Estimated by a model fitted to DFT

The first-neighbour pair formed by O at a site normally held by C and interstitial Li in diamond was studied in ML-predicted HSE06 (remark: shallow levels aren't counted), where its ε(+1/0) referenced to the valence band edge equals 2.13 eV.